Values estimated by a neural network for possibly hypothetical materials.

1. Ba2SnO4 (P1), at 300 K: ML-r²SCAN 90% quantile of the κL-weighted phonon frequency distribution 174 cm^-1
2. Y3Cr3CuAgAl (P-6): ML-r²SCAN imaginary part of the interband dielectric function at 3 eV 11.6